A fitted model's guesses for real and hypothetical materials.

With ML-r2SCAN+rVV10, we obtain for amorphous Al0.5Si0.5O1.75 (remark: a learned potential made the glass) a modulus of elasticity in tension of 92 GPa.

Calculations on the (100) surface of BaScHO6 in Pnma with ML-r²SCAN yield a valence band maximum below the vacuum level of 5.10 eV.

With ML-r²SCAN, we obtain for monoclinic Ca4ZrAl4AgSn12 in #6 a predicted band gap of 0.00 eV.

Calculations on rhombohedral Mg9(HIr)(OH)17 in #166 with ML-r2SCAN+rVV10 yield a formation energy of -1.73 eV atom⁻¹.

With ML-r2SCAN+rVV10, without spin-orbit coupling, over all directions, we obtain for orthorhombic K(H2S)(SH) in #36 a conduction-band effective mass of 0.49 m0.

With ML-r²SCAN, we obtain for monoclinic V5Rh6Ge in #10 a formation energy of -0.48 eV atom⁻¹.

With ML-r2SCAN+rVV10 with HSE06 band edges, we obtain for monolayer PdS2 on As(0001) (remark: this method failed a lab check) a Schottky barrier to the conduction band of 0.55 eV.

With ML-r²SCAN, we obtain for monoclinic Y2Ga3Ni10P5 in #14 a Drude plasma energy ħΩ_p of 2.41 eV.

Calculations on stannite Ag2ZnSnS4 (001) deposited on tetragonal BaCu2O2 (001) with ML-r2SCAN+rVV10 with HSE06 band edges yield a VBO (film − the substrate) of -0.34 eV.

Calculations on cubic Ra3Nb4O12 in #229 with ML-r²SCAN yield a formation energy of -3.06 eV atom⁻¹.

Calculations on the (001) surface of C7H12Li2Se11S in P-1 (from the bulk band edges) with ML-r2SCAN+rVV10 yield a valence band maximum below the vacuum level of 5.05 eV.

With ML-r2SCAN+rVV10, we obtain for the tetragonal Rb2HgO2 (001)/double perovskite Ca3WO6 (010) interface (remark: this method failed a lab check) a work of separation (WoS) of 0.35 J m-2.

With ML-r²SCAN, we obtain for the (041) face of monoclinic Ca2Zr2N2S3 in #12 a valence band maximum below the vacuum level of 5.03 eV.

Calculations on 1L-Sb2Te3/IrO2 (110) with ML-r2SCAN+rVV10 with HSE06 band edges (remark: this method failed a lab check) yield a Schottky barrier to the conduction band of 0.07 eV.

Calculations on tetragonal Th2Sc in #140 with ML-r²SCAN yield a ρ(300 K) of 51 uOhm cm.

With ML-r2SCAN+rVV10, we obtain for rhombohedral NaMg4Bi3 in #166 (T = 300 K) a κ_lat without phonon-isotope scattering of 1.25 W/m·K.

Calculations on monoclinic LiRb(ClO4)2 in #11 with ML-r2SCANh yield a predicted band gap of 7.70 eV.

Calculations on the L12 Ni3Si (100)/tetragonal BaTiO3 (100) interface, fit 2 with ML-r2SCAN+rVV10 (remark: this method failed a lab check) yield a work of separation (WoS) of 2.47 J m-2.

Calculations on the (20-3) face of monoclinic Sr8RhPd2 in #12 with ML-r2SCAN+rVV10 yield a work function Φ of 2.58 eV.

With ML-HSE06 + SOC, we obtain for the GaAs–In0.5Al0.3125Ga0.1875P heterointerface grown on GaAs(001) (remark: this method failed a lab check) a CBO (second layer − the first layer) of 0.25 eV.

Calculations on the Ga0.375In0.625P–AlP heterointerface grown on InP(110) with ML-HSE06 + SOC (remark: this method failed a lab check) yield a VBO (first layer − the second layer) of 0.30 eV.

Calculations on rhombohedral MgCd3Cr8S16 in #160 with ML-r²SCAN yield a bulk modulus B0 of 87 GPa.

With ML-r2SCAN+U+rVV10 and HSE06, we obtain for triclinic AgNi7Ta16O48 in #2 an ε_inf of 5.07.

Calculations on the (102) face of monoclinic Th3V4Cd3P2O24 in #6 (from the bulk band edges) with ML-r²SCAN yield a valence band maximum below the vacuum level of 7.53 eV.

Calculations on monoclinic ZrSeS2 in #11 with ML-r²SCAN yield a bulk modulus B0 of 31.8 GPa.

Calculations on the (10-10) face of hexagonal MgTe2O5 in #194 with ML-r²SCAN yield a surface energy of 0.37 J m-2.

Calculations on the SrZrO3–Ba0.5Sr0.5Zr0.25Sn0.75O3 heterointerface grown on K0.5Ag0.5TaO3(001) with an ML model of a dielectric-dependent hybrid + SOC (remark: this method failed a lab check) yield a VBO (first layer − the second layer) of 0.19 eV.

Calculations on trigonal Cs2LiMnNiAgBr12 in #164 with ML-r2SCAN+U yield a predicted band gap of 0.00 eV.

Calculations on the InP–In0.5Al0.25Ga0.25P heterointerface grown on InP(001) with ML-HSE06 + SOC (remark: this method failed a lab check) yield a CBO (second layer − the first layer) of 0.38 eV.

Calculations on orthorhombic Ca2Mg(CO3)3 in #20 with ML-HSE06 yield an ε_inf of 2.57.

Calculations on C replacing Sb in schafarzikite-type MgSb2O4 with ML-r2SCAN with HSE06 band edges (remark: further charges may be stable) yield a (0/-1) charge transition level above the VBM of 1.49 eV.

Calculations on IrCuAu4 in C2/m with ML-r²SCAN yield a formation energy of 0.11 eV atom⁻¹.